Task: estimate the ML-r2SCAN meta-GGA result for Ir2MoPt (Ama2).
Answer: predicted bandgap 0.0 eV